These calculated values have been blurred a little, so none is exact.

The approximate DFT-HSE06 data give the binding energy (neutral pair from neutral constituents, positive means attraction) for a complex of P substituting for Si and O substituting for C (P_Si–O_C) in 3C-silicon carbide as 1.58 eV.
Note that the approximate DFT-r2SCAN impurity segregation energy (interface minus bulk Al0.25Ga0.75N) for substitutional C on the N site at the Al0.25Ga0.75N/GaN(0001) interface (incorporated dose: 2.85x10^14 at/cm2) is -0.36 eV.
Q: What is the approximate r2SCAN+rVV10 with HSE06 band edges electron barrier from the substrate into the film for the Lu2O3 (110)/AlInAs2 (112) [zincblende (110)] interface? A: 2.2 eV.
With the approximate DFT-HSE06 functional, the binding energy (Ti_Si⁰ + F_i¹⁺ ⇌ (Ti_Si-F_i)¹⁺, positive means attraction) for a complex of interstitial F and Ti substituting for Si (F_i–Ti_Si) in 4H-silicon carbide (P6_3mc) works out to about 1.8 eV.
